# Predictions of a model fitted to DFT for materials that may not exist (not calculations)

At the ML-r2SCAN+rVV10 level, Tl2SnAs2O6 (P-3m1) shows a m_e* of 0.6 m_e.
At the ML-r2SCAN+rVV10 level, C6H2CdO4S (Pbcm) shows a m_e* of 4 m_e.
According to ML-r2SCAN+rVV10, C2H7B7ClIP2 (P2_1/c) has a m_e* of 4 m_e.
According to ML-r2SCAN, Ca2PdSnO6 (P2_1/c) has a m_e* of 1.4 m_e.
According to ML-r2SCAN, Sr8As3PF4 (P6_3mc) has a m_e* of 0.4 m_e.
According to ML-r2SCAN, Rb4CaZr4Si6O23 (P2_1) has a m_e* of 5 m_e.
At the ML-r2SCAN level, Ca2NbN3 (C2/c) shows a m_e* of 0.9 m_e.
At the ML-r2SCAN+rVV10 level, YBi15P4O34 (C2) shows a m_e* of 0.7 m_e.
According to ML-r2SCAN, CsLa3Te3AuNO2 (Cm) has a m_e* of 0.8 m_e.
At the ML-r2SCAN+rVV10 level, C3H9SBr (P21/m) shows a m_e* of 1.5 m_e.
At the ML-r2SCAN level, AgInSiS4 (I-4) shows a m_e* of 0.3 m_e.
According to ML-r2SCAN, Fr2KAgF6 (Fm-3m) has a m_e* of 8 m_e.
At the ML-r2SCAN+U level, RbMnInF6 (P-31c) shows a m_e* of 0.6 m_e.
At the ML-r2SCAN level, Tl3WCl2O3F (Cc) shows a m_e* of 2.0 m_e.
At the ML-r2SCAN level, Ba3SrNi9Hg3O16 (P21) shows a m_e* of 0.9 m_e.
According to ML-r2SCAN, Rb3AuSi4 (Pmmn) has a m_e* of 0.5 m_e.
According to ML-r2SCAN, SrAlB3Se6F2 (Amm2) has a m_e* of 0.5 m_e.
At the ML-r2SCAN+rVV10 level, C12H14AgF6N6Au (C2/c) shows a m_e* of 4 m_e.
At the ML-r2SCAN+U level, AuCrO4 (P2_1/m) shows a m_e* of 2.0 m_e.
At the ML-r2SCAN level, CsTeF5 (R-3m) shows a m_e* of 1.6 m_e.
At the ML-r2SCAN level, Rb2PdF4 (C2/m) shows a m_e* of 8 m_e.
At the ML-r2SCAN, without spin-orbit coupling, over all directions level, Ac4AlFe2RhO12 (P2/m) shows a m_e* of 5 m_e.
At the ML-r2SCAN+U level, Zr2ZnCo3AgO10 (P-31m) shows a m_e* of 1.8 m_e.
At the ML-r2SCAN+rVV10 level, Rb2Se (P6_3/mmc) shows a m_e* of 0.3 m_e.
At the ML-r2SCAN level, Ca2Hf3S8 (C2/m) shows a m_e* of 0.8 m_e.
At the ML-r2SCAN+rVV10 level, Cs2SrCaI6 (Fm-3m) shows a m_e* of 0.6 m_e.
According to ML-r2SCAN+rVV10, SrCd2Cl6 (P-31m) has a m_e* of 0.4 m_e.
According to ML-r2SCAN+rVV10, YInGa2I6 (R3) has a m_e* of 1.3 m_e.
At the ML-r2SCAN level, Pr2Ta2O7Cl2 (C2/m) shows a m_e* of 1.8 m_e.
At the ML-r2SCAN+rVV10 level, CdAl2I8 (C2/m) shows a m_e* of 0.8 m_e.
At the ML-r2SCAN+U level, Li2Al3EuO8 (C2/m) shows a m_e* of 15 m_e.
At the ML-r2SCAN+rVV10 level, BaAlInSe2S2 (I4_1/a) shows a m_e* of 0.4 m_e.